About these data: all values are estimated by a machine-learned model of the named method and are neither calculated nor measured. Some random noise has been added.

For reference, the ML-HSE06 binding energy Eb for neutral pair from neutral constituents (isolated defects minus complex) for Zr on Al's site next to interstitial N in theta-Al2O3 (C2/m) is 4.69 eV.
Applied to the S_As–P_As center in B3 AlAs, ML-HSE06 gives the binding energy Eb (isolated defects minus complex) for neutral pair from neutral constituents as 0.3 eV.
In the ML-r2SCAN description of B substituting for Ge placed at the Er3Si5 (AlB2 type with ordered vacancies)-on-Ge (100) interface (remark: an idealized interface), the segregation energy per atom (most stable interface position minus a position inside the semiconductor) is -0.8 eV.
The table lists the ML-HSE06 Eb for neutral pair from neutral constituents (energy released on pairing) for Br on As's site next to Fe on Ga's site in CuAu-I ordered InGaAs2 (P-4m2, an ordered alloy) as 0.3 eV.
Note on N at an interstitial site neighboring a Ga atom occupying a Si lattice site in zinc-blende Si0.5Ge0.5 (ordered alloy phase): E_bind for neutral pair from neutral constituents (positive means attraction) with ML-HSE06 is 0.9 eV.
Checked the ML-HSE06 E$_{b}$ (neutral defects, energy released on pairing) for the $\mathrm{Vac_{Te}}$-$\mathrm{S_{i}}$ associate in Te1 Zn1 and got 5.4 eV.
The ML-HSE06 result for the pair binding energy (neutral pair from neutral constituents, energy released on pairing) of the Ru_Si–Fe_Si pair in diamond cubic Si is 1.04 eV.
If ML-r2SCAN+rVV10 is used for a film of In (101) on MoSi-terminated A15-type Mo3Si (001) with 0.58 ML of Cl at the interface (remark: this method has passed no lab check, and failed one on pairs that react), the resulting interfacial work of separation is 0.9 J/m2.
Checked the ML-HSE06 binding energy (positive if they attract) (between neutral defects) for the Pd_Si–Hf_Si pair in zinc-blende SiGe (F-43m, cubic, atomically ordered alloy) and got 0.88 eV.
Here the bulk-to-interface segregation energy for substitutional As at the interface of SiGe (100) with an overlayer of YGe (remark: an idealized interface) is given by ML-r2SCAN as -1.73 eV.
The work of adhesion (energy per area to part the interface into relaxed surfaces, leaving the impurity where the energy is lower) obtained with ML-r2SCAN+rVV10 for Au (001) bonded to HfO2 (111) (baddeleyite type) with 7.2 atoms/nm² of H in between (remark: this method failed a lab check: a work of adhesion's change between two substrates) is about 0.7 J/m2.
When the Ba (110)/rock salt-type VC (110) interface after the addition of 3.7 H atoms per square nanometre (remark: this method has passed no lab check, and failed one on pairs that react) is treated with ML-r2SCAN+rVV10, the separation energy per unit area (after relaxation, impurity kept on the side that minimizes the energy) is 2.3 J/m2.
ML-HSE06 | the magnesium-sulfur pair ($\mathrm{Mg_{Al}}$–$\mathrm{S_{i}}$) in theta-Al$_2$O$_3$ | complex binding energy for neutral defects (positive means attraction) | about 2.0 eV
Q: What is the ML-r2SCAN relaxed film-substrate work of separation for Au (111)/rock salt-type NbC (110) with 9.1 atoms/nm² of Ti between film and substrate (remark: not checked against measurements)? A: 3.9 J/m2.
ML-r2SCAN+rVV10 puts the work of separation (relaxed, with the impurity staying on whichever surface gives the lower energy) for the Co (0001)/B-type pentoxide-type Ta2O5 (100) stack with Cl at 10.0 atoms per nm² between the layers (remark: this method failed a lab check: a work of adhesion's change between two substrates) at 0.4 J/m2.
In ML-HSE06, the binding energy Eb (neutral defects, positive if bound) associated with Ni on Ge's site next to interstitial Pt in diamond-cubic Ge (Fd-3m) is 1.5 eV.
The ML-HSE06 functional places the trapping energy (energy released when the neutral cluster binds one more neutral interstitial) for a single Pt interstitial held at a complex of one vacancy and three C on adjoining lattice sites in Si (elemental silicon) at 3.3 eV.
